Crystal	Space group	Case	Method	Remark	Ionization energy [eV]
(10$\bar{1}$) SiV$_{4}$O$_{9}$ surface	P2/c, No. 13	from the bulk band edges	ML-HSE06 hybrid DFT	-	6.34
(100) Rb$_{2}$MgCl$_{4}$ surface	Pnma, No. 62	from the bulk band edges	ML-HSE06 hybrid DFT	-	7.38
(001) Ti$_{2}$FeSi$_{4}$Pd$_{2}$Se$_{10}$ surface	P2$_{1}$/c, No. 14	from the bulk band edges	ML-HSE06 hybrid DFT	-	5.68
KZnSbTe3	P21/m	(011) surface, from the bulk band edges	ML-r²SCAN+rVV10	-	4.49
(001) PtSiS surface	Pbca, No. 61	from the bulk band edges	ML-HSE06 hybrid DFT	-	6.35
(100) Cu$_{5}$Co$_{13}$O$_{24}$ surface	I$\bar{4}$m2, No. 119	from the bulk band edges	ML-r²SCAN+U	-	5.75
(001) Y$_{5}$Th$_{3}$N$_{9}$ surface	Cmce, No. 64	from the bulk band edges	ML-HSE06 hybrid DFT	-	3.76
(110) CdBeS$_{2}$ surface	Pmc2$_{1}$, No. 26	from the bulk band edges	ML-r2SCAN meta-GGA	-	6.20
(101) BaAgSeCl surface	P4/nmm, No. 129	from the bulk band edges	ML-r2SCAN meta-GGA	-	4.91
(10$\bar{1}$0) Sr$_{3}$ZnI$_{2}$O$_{9}$ surface	P6$_{3}$/mmc, No. 194	from the bulk band edges	ML-HSE06 hybrid DFT	-	5.73
(11$\bar{1}$) Ag$_{2}$CuMnO$_{4}$ surface	P2/m, No. 10	from the bulk band edges	ML-r²SCAN+U	-	5.31
(20$\bar{1}$) Ca$_{3}$Pa$_{2}$MgP$_{6}$ surface	C2/m, No. 12	from the bulk band edges	ML-r2SCAN meta-GGA	-	4.23
Sr2Zr7O16	R-3	(01-12) surface, from the bulk band edges	ML-r2SCAN meta-GGA	-	6.69
(010) CdTeS$_{3}$ surface	P2$_{1}$/c, No. 14	from the bulk band edges	ML-HSE06 hybrid DFT	-	6.29
(101) SrSmCuS$_{3}$ surface	Pnma, No. 62	from the bulk band edges	ML-r2SCAN meta-GGA	4f levels left out	5.69
(01$\bar{1}$) MnHgF$_{4}$ surface	P$\bar{1}$, No. 2	from the bulk band edges	ML-r²SCAN+U	-	6.47